Machine-learning estimates, not calculations

ML-predicted HSE06 hybrid DFT predicts that substitutional Ga on the O site next to substitutional P on the Zr site in monoclinic zirconium(IV) oxide (space group P21/c, no. 14) has a binding energy (positive means attraction) for neutral pair from neutral constituents of 3.57 eV. ML-estimated HSE06 hybrid DFT gives N on the B site next to the N vacancy in h-boron nitride a binding energy (positive means attraction) for N_B′ + V_N′ → (N_B-V_N)′′ of 3.25 eV. ML-predicted HSE06 hybrid DFT predicts that substitutional C on the O site next to substitutional Nb on the Si site in α-quartz silicon(IV) oxide has a binding energy (positive means attraction) for C_O•• + Nb_Si• → (C_O-Nb_Si)••• of -0.77 eV. ML-estimated HSE06 hybrid DFT predicts that substitutional Fe on the Ga site next to substitutional Re on the Ga site in gallium mononitride (remark: shallow levels aren't counted) has a transition level ε(2+/3+) measured from the VBM of 0.71 eV. ML-estimated r2SCAN meta-GGA gives vanadium migration by the interstitial mechanism in SiC (space group F-43m) (3C, charge 0) a migration barrier of 2.34 eV. ML-HSE06 hybrid DFT predicts that substitutional C on the O site next to substitutional Fe on the Ga site in β-gallium sesquioxide has a binding energy (positive means attraction) for C_O•••• + Fe_Ga• → (C_O-Fe_Ga)••••• of 0.16 eV. ML-estimated HSE06 hybrid DFT gives Ga on N's site next to interstitial Si in β-Si3N4 (space group P63/m) (remark: shallow levels aren't counted) a transition level ε(0/+) measured from the VBM of 2.96 eV. ML-HSE06 hybrid DFT predicts that S migration by the vacancy mechanism in InP (space group F-43m) (zinc-blende, on P's site, paired with a vacancy of P, charge -2) has a migration barrier of 2.41 eV. ML-HSE06 hybrid DFT predicts that substitutional S on the O site next to substitutional Zn on the Al site in alpha-aluminum(III) oxide has a binding energy (positive means attraction) for S_O•• + Zn_Al• → (S_O-Zn_Al)••• of 2.77 eV. ML-HSE06 hybrid DFT gives substitutional In on the Hf site next to the Hf vacancy in monoclinic hafnium(IV) oxide a binding energy (positive means attraction) for neutral pair from neutral constituents of 0.8 eV. estimated HSE06 hybrid DFT predicts that substitutional P on the O site next to the O self-interstitial in zinc monoxide (remark: shallow levels aren't counted) has a transition level ε(2+/3+) measured from the VBM of 0.63 eV. ML-predicted HSE06 hybrid DFT gives substitutional Ag on the Ge site next to a C interstitial defect in zinc-blende Si0.5Ge0.5 (space group F-43m, no. 216) (an ordered alloy) a binding energy (positive means attraction) for Ag_Ge× + C_i• → (Ag_Ge-C_i)• of 1.14 eV. ML-predicted HSE06 hybrid DFT gives substitutional Ga on the Zr site next to substitutional Sc on the Hf site in ordered Hf0.5Zr0.5O2 (space group Pc, no. 7) (an ordered alloy) (remark: shallow levels aren't counted) a transition level ε(2-/0) measured down from the CBM of 4.35 eV. ML-estimated r2SCAN meta-GGA gives Ge-vacancy-assisted migration of Ge-site Sn in germanium (2+ charge state) a migration barrier of 1.39 eV. estimated HSE06 hybrid DFT predicts that Ag on Si's site next to Be on Si's site in diamond cubic Si (space group Fd-3m) has a binding energy (positive means attraction) for Ag_Si× + Be_Si′′ → (Ag_Si-Be_Si)′′ of 0.73 eV. ML-HSE06 hybrid DFT predicts that substitutional Li on the Al site next to a Fe interstitial defect in aluminium nitride has a binding energy (positive means attraction) for neutral pair from neutral constituents of 5.17 eV. estimated HSE06 hybrid DFT gives substitutional La on the Mg site next to substitutional Ti on the Mg site in magnesium monoxide (remark: shallow levels aren't counted) a transition level ε(0/+) measured from the VBM of 6.3 eV. ML-estimated HSE06 hybrid DFT gives Sb on Si's site next to Ta on Hf's site in HfSiO4 (space group I41/amd) a binding energy (positive means attraction) for neutral pair from neutral constituents of 1.79 eV. ML-estimated HSE06 hybrid DFT gives a Cr interstitial defect next to a Li interstitial defect in aluminium arsenide (remark: shallow levels aren't counted) a transition level ε(+/2+) measured from the VBM of 0.94 eV. estimated r2SCAN meta-GGA gives Zn-vacancy-assisted migration of Zn-site In in zinc monoselenide (1- charge state) a migration barrier of 1.58 eV.